Hf3Co2GaZn3 (space group P-62m, No. 189)
functional: ML-r2SCAN
interband ε2 (2 eV): 27

CaAu3Pt (space group I4mm)
functional: ML-r2SCAN
interband ε2 (2 eV): 16

MgNb2Rh3 (space group P4/mmm)
functional: ML-r2SCAN
interband ε2 (2 eV): 26

Nb3Zr2Pt3 (space group Pmmm, No. 47)
functional: ML-r2SCAN
interband ε2 (2 eV): 26

Ba2NiIr3Sn4 (space group P-4m2, No. 115)
functional: ML-r2SCAN
interband ε2 (2 eV): 14

Zr6CuMg5 (space group Pmmm, No. 47)
functional: ML-r2SCAN
interband ε2 (2 eV): 22

Au2AgPd (space group P4/mmm, No. 123)
functional: ML-r2SCAN
interband ε2 (2 eV): 12

InRh3C (space group Pm-3m, No. 221)
functional: ML-r2SCAN
interband ε2 (2 eV): 28